Estimates only: a machine-learned model predicted what each named method would give, and no value below is a calculation or measurement. Some random noise has been added.

ML-estimated r2SCAN+rVV10 puts the separation energy per unit area (after relaxation, impurity kept on the side that minimizes the energy) for a layer of Bi(0001) on a substrate of VC(001) (rock salt structure) with Zr at 1.9 atoms per nm² sandwiched between them (remark: this method has passed no lab check, and failed one on pairs that react) at about 0.97 J/m².
When the first-neighbour pair formed by the V_Se defect and Ta on the Mo sublattice in monolayer MoSe2 is treated with ML-estimated HSE06, the binding energy (energy released when two neutral defects form a neutral pair) is about 1.4 eV.
When an overlayer of Sb(0001) on Re-ended ReB2(0001) (rhenium diboride structure) with Al at 9.5 atoms per nm² at the buried interface (remark: this method has passed no lab check, and failed one on pairs that react) is treated with ML-estimated r2SCAN+rVV10, the interfacial work of separation (both surfaces relaxed, impurity retained by the one that binds it more strongly) is 1.35 J/m².
Modelling a dopant-vacancy complex of composition As3V in Ge (Fd-3m) with Cl at an interstitial site attached with ML-estimated HSE06, one finds that the interstitial trapping energy (energy before capture minus energy after, neutral charge states throughout) is 2.79 eV.
